Estimates, from a fitted model

# ML-estimated lattice constant c [Å]; ML-estimated bulk modulus [gigapascals]; ML-estimated highest optical mode frequency [cm⁻¹]; ML-estimated Debye temperature [K]
Hf₃Rh₅Si₂ (P4/mbm, #127), 3.703 210 367 339
Ba₀.₇₄Sr₀.₂₆CuO₂ (P4/mmm, #123), 7.34 88 571 360
K₁.₅₂Rb₀.₄₈NiO₂ (I4/mmm, #139), 13.72 31.4 674 252
LiS₂Zn₂ (I4/mmm, #139), 9.90 62 383 369
Au₄EuPb₈ (I4/mmm, #139), 9.55 61 134 123
BaF₃Rb (I4/mcm, #140), 11.17 37.9 301 243
Hf₂Mg₅ (P4/mbm, #127), 7.06 57 275 297
Ba₀.₉Cu₀.₁ZnSbF (P4/nmm, #129), 11.48 48.9 258 223